* Mg solute in Ag at 600 K: ML-DFT-r2SCAN grain-boundary segregation free energy ΔG_seg -0.14 eV
* KO(110) with a Pd(111) overlayer: ML-r²SCAN+rVV10 with HSE06 band edges (remark: this method failed a lab check) n-type Schottky barrier height 2.88 eV
* LaScO3/KTaO3 heterostructure, pseudomorphic on NdScO3(001): an ML model of a dielectric-dependent hybrid + spin-orbit coupling (remark: this method failed a lab check) barrier height for holes going from LaScO3 to KTaO3 0.00 eV
* orthorhombic ZrGaO4 (No. 60): ML-r²SCAN+U hole effective mass 3.5 m_e
* amorphous SiO2/HfO2 interface modified by an oxide layer of 75 at.% Yb and 25 at.% Tc on a cation basis: ML-DFT-r2SCAN (remark: a learned potential made the glass; this method failed a lab check; the HfO2 is largely crystalline) change in threshold voltage -0.206 V
* orthorhombic BiB9N2O12 (No. 63): ML-DFT-r2SCAN (remark: without LO-TO splitting) ω_max(Γ) 1554 cm^-1
* tetragonal TiGeTe (No. 129), (101) facet: ML-DFT-r2SCAN r²SCAN adsorption energy of Cl -1.21 eV
* Ga0.65Al0.35Ox glass: ML-r²SCAN+rVV10 (remark: a learned potential made the glass) Young's modulus E 129 GPa
* monoclinic Bi2Sn13 (No. 12), (001) facet: ML-DFT-r2SCAN work function Φ 4.24 eV
* Li(111)/SrN2O6(110) stack: ML-r²SCAN+rVV10 (remark: this method failed a lab check) work of separation 3.59 J/m^2
* monoclinic Sc2Sn(OH)6·2H2O (No. 14): ML-r²SCAN and r²SCAN+rVV10 ion-clamped dielectric constant 3.18
* triclinic InCs2BP4S14 (No. 2): ML-r²SCAN+rVV10 hole effective mass 4.3 m_e
* CdTe(110) contacted by ScNiGa2: ML-DFT-r2SCAN interfacial energy 0.49 J/m^2
* RuB2(110) (ruthenium diboride structure) with a Ni(111) overlayer: ML-r²SCAN+rVV10 (remark: this method failed a lab check) work of separation 4.37 J/m^2
* orthorhombic Ni9Hf2Mg (No. 55): ML-r²SCAN+D4 bulk modulus 184 GPa
* orthorhombic RbPO2 (No. 57): ML-DFT-r2SCAN εs 5.81
* C8H18BBr2NO2 (P-1): ML-r²SCAN+rVV10 bulk modulus 10.8 GPa
* hexagonal WPr3O6Br3 (No. 176): ML-DFT-r2SCAN (remark: without LO-TO splitting) ω_max(Γ) 803 cm^-1
* orthorhombic Co8Ag3Ca3 (No. 71), (100) facet: ML-DFT-r2SCAN work function Φ 3.53 eV
* In2O3(100) with a Nb3Pt(100) overlayer, lattice match 3: ML-r²SCAN+rVV10 with HSE06 band edges (remark: this method failed a lab check) n-type Schottky barrier height -0.54 eV
* tetragonal Ca3GeO5 (No. 130), (100) facet, from the bulk band edges: ML-DFT-HSE06 E_vac − E_VBM 4.74 eV
* silicon tantalum oxynitride glass (Si0.5Ta0.5O1.125N0.75): an ML model of a learned potential density 5.37 g/cm³
* rhombohedral BiDyTe3 (No. 160), (Dy_Bi + Bi_Dy) defect complex, charge: 0: ML-r²SCAN+rVV10 swap energy ΔE_swap for two nearby atoms 0.00 eV
* interface between crystalline TaGaC2 and HfO2: ML-DFT-r2SCAN (remark: a learned potential made the glass) work of separation W_sep without relaxation 1.62 J/m^2